Values estimated by a neural network for known or invented materials (not calculations):

Calculations on TaNbGa2O8 in P2_1/m with ML-r2SCAN shifted to the HSE06 gap yield a birefringence at 589 nm of 0.133. With ML-r2SCAN shifted to the HSE06 gap, we obtain for KCe3Mn3Tl6B3Se17 in P2/m a birefringence at 589 nm of 0.182. Calculations on CsZnScF6 in P1 with ML-r2SCAN shifted to the HSE06 gap yield a birefringence at 589 nm of 0.0173. With ML-r2SCAN shifted to the HSE06 gap with spin–orbit coupling, we obtain for CaSb2S4 in R-3m a birefringence at 589 nm of 0.51. Calculations on Ca4Se3Cl2 in R-3m with ML-r2SCAN+rVV10 shifted to the HSE06 gap yield a birefringence at 589 nm of 0.0218. Calculations on K8SrZnGa2Sb6 in Pmc21 with ML-r2SCAN+rVV10 shifted to the HSE06 gap yield a birefringence at 589 nm of 0.80. With ML-r2SCAN shifted to the HSE06 gap, we obtain for SrAlIO6 in P-31c a birefringence at 589 nm of 0.038. Calculations on In4GeS4 in P21/c with ML-r2SCAN shifted to the HSE06 gap yield a birefringence at 589 nm of 0.26. Calculations on La2WSe6O18 in P3c1 with ML-r2SCAN+rVV10 shifted to the HSE06 gap yield a birefringence at 589 nm of 0.047. With ML-r2SCAN+rVV10 shifted to the HSE06 gap, we obtain for ScBiPb3S6 in P2_1/m a birefringence at 589 nm of 0.250. Calculations on CaAl2ZrO6 in R3 with ML-r2SCAN shifted to the HSE06 gap yield a birefringence at 589 nm of 0.046. Calculations on Si10H12FPO3 in P2_1 with ML-r2SCAN+rVV10 shifted to the HSE06 gap yield a birefringence at 589 nm of 0.118. Calculations on CaHBr3 in Pna2_1 with ML-r2SCAN+rVV10 shifted to the HSE06 gap yield a birefringence at 589 nm of 0.079. Calculations on Rb3VBi2RhO7 in C2/m with ML-r2SCAN shifted to the HSE06 gap yield a birefringence at 589 nm of 0.56. With ML-r2SCAN+rVV10 shifted to the HSE06 gap, we obtain for PtO2(NO2)(NO3) in I-4m2 a birefringence at 589 nm of 0.217. Calculations on CuGe6H5SO in P212121 with ML-r2SCAN+rVV10 shifted to the HSE06 gap yield a birefringence at 589 nm of 0.39. Calculations on CaSb2O(BO3)2 in Pnma with ML-r2SCAN shifted to the HSE06 gap with spin–orbit coupling yield a birefringence at 589 nm of 0.154. Calculations on Tl2AuI4 in P4/mmm with ML-r2SCAN shifted to the HSE06 gap yield a birefringence at 589 nm of 0.74. With ML-r2SCAN shifted to the HSE06 gap, we obtain for Sr4PrO(PO4)3 in P2_1/m a birefringence at 589 nm of 0.0172. With ML-r2SCAN+rVV10 shifted to the HSE06 gap, we obtain for Rb2NaIrI6 in P-3m1 a birefringence at 589 nm of 0.030. With ML-r2SCAN+U shifted to the HSE06 gap, we obtain for TaFe3CuNiP6O24 in P-1 a birefringence at 589 nm of 0.084. Calculations on pyrochlore Ho2Pt2O7 with ML-r2SCAN shifted to the HSE06 gap yield a birefringence at 589 nm of 0.0157. With ML-r2SCAN+U shifted to the HSE06 gap, we obtain for TlIn3Cu8P4O14F12 in R3 a birefringence at 589 nm of 0.033. With ML-r2SCAN+rVV10 shifted to the HSE06 gap, we obtain for PdGeTeS2 in C2/m a birefringence at 589 nm of 0.84.